Surrogate-model predictions

| crystal | method | remark | work of separation [J/m²] |
|---|---|---|---|
| monoclinic TaON(111)/tetragonal Sr₂TiO₄(001) junction | ML-r2SCAN+rVV10 | - | 0.77 |
| R-3m Y2C(0001) on P-1 CaGe2O5(100) | ML-r2SCAN+rVV10 | this method failed a lab check: work of separation | 3.23 |